Machine-learning estimates, not calculations

1. trigonal silicon ditelluride (0001) with a tetragonal Zr2Ni(101) overlayer: ML-estimated r2SCAN+rVV10 W_sep 3 J/m²
2. face-centered cubic rhodium(111) with a cubic MgAu(111) overlayer: ML-estimated r2SCAN+rVV10 W_sep 3.1 J/m²
3. tetragonal Nb4N5(100) with a tetragonal iron platinum (101) overlayer: ML-estimated r2SCAN+rVV10 W_sep 2.1 J/m²
4. trigonal CaZn2As2(0001) with a tetragonal tin(110) overlayer: ML-estimated r2SCAN+rVV10 (remark: this method failed a lab check: work of separation) W_sep 0.7 J/m²
5. cubic indium phosphide (111)B with a face-centered cubic gold(111) overlayer: ML-estimated r2SCAN+rVV10 (remark: this method failed a lab check: work of separation) W_sep 1.4 J/m²
6. cubic cadmium telluride (110) with a trigonal calcium magnesium nitride (0001) overlayer: ML-estimated r2SCAN+rVV10 W_sep 0.5 J/m²
7. Pmc21 AlGaN2(010) [wurtzite (10-10)] on Pnma Ca2Sn(001): ML-estimated r2SCAN+rVV10 W_sep 1.7 J/m²
8. hexagonal cobalt(0001) with a marcasite-type nickel diantimonide (010) overlayer: ML-estimated r2SCAN+rVV10 W_sep 2 J/m²
9. hexagonal SrAg5(0001) with a cubic TiIr3(111) overlayer: ML-estimated r2SCAN+rVV10 W_sep 3.1 J/m²
10. P4/mmm PdHg(101) on Pm-3m YZn(111): ML-estimated r2SCAN+rVV10 W_sep 2.8 J/m²
11. hexagonal titanium diboride (0001) with an orthorhombic trinickel boride (010) overlayer: ML-estimated r2SCAN+rVV10 W_sep 6 J/m²
12. cubic titanium carbide (100) with a cubic CoGa(110) overlayer: ML-estimated r2SCAN+rVV10 W_sep 2.3 J/m²
13. half-Heusler LiAlSi(100) with a tetragonal BaZrN2(001) overlayer: ML-estimated r2SCAN+rVV10 W_sep 2.1 J/m²
14. rhombohedral RbErS2(10-14) with a hexagonal SrAgP(10-10) overlayer: ML-estimated r2SCAN+rVV10 W_sep 0.7 J/m²
15. Cmcm CrB(021) on Pnnm OsP2(010): ML-estimated r2SCAN+rVV10 (remark: this method failed a lab check: work of separation) W_sep 4.6 J/m²
16. cubic barium selenide (100) with a rutile-type iridium oxide (110) overlayer: ML-estimated r2SCAN+rVV10 (remark: this method failed a lab check: work of separation) W_sep 1.1 J/m²
17. P-6m2 WC(10-10) on Fddd RuGa2(111): ML-estimated r2SCAN+rVV10 (remark: this method failed a lab check: work of separation) W_sep 2.7 J/m²
18. trigonal BaMg2Bi2(0001) with a tetragonal Ba2Nb5O9(001) overlayer: ML-estimated r2SCAN+rVV10 (remark: this method failed a lab check: work of separation) W_sep 1.1 J/m²
19. rhombohedral germanium telluride (11-20) with a cubic lead sulfide (100) overlayer: ML-estimated r2SCAN+rVV10 W_sep 0.4 J/m²
20. cubic sodium bromide (100) with a cubic YPd3(100) overlayer: ML-estimated r2SCAN+rVV10 (remark: this method failed a lab check: work of separation) W_sep 0.9 J/m²
21. tetragonal barium peroxide (001) with a cubic strontium titanate (110) overlayer: ML-estimated r2SCAN+rVV10 W_sep 0.6 J/m²